# Properties predicted by machine learning for materials that may not exist (not first-principles results)

crystal	space group	theory	result
Nd5Cu3Ag2S10	Pnma	ML-r²SCAN	hole polaron binding energy 43 meV
In2BiAsSe3	Cm	ML-r²SCAN+rVV10	energy separation to the next conduction band 0.61 eV